Al2TeSe4 [I4/m, No. 87], at 300 K by ML-r²SCAN -> phonon thermal conductivity of the isotopically pure crystal 5 W m-1 K-1
Th2(CN2)N2 [P-3m1, No. 164], temperature: 300 by ML-r²SCAN -> average LTC at 300 K excluding isotope scattering, from r2SCAN Boltzmann transport calculations 9 W m-1 K-1
Li14V2O3N6 [P-3, No. 147], at 300 K by ML-r²SCAN -> phonon thermal conductivity of the isotopically pure crystal 6 W m-1 K-1
La2O2(O2) [Amm2, No. 38] by ML-r²SCAN -> average LTC at 300 K excluding isotope scattering, from r2SCAN Boltzmann transport calculations 6 W m-1 K-1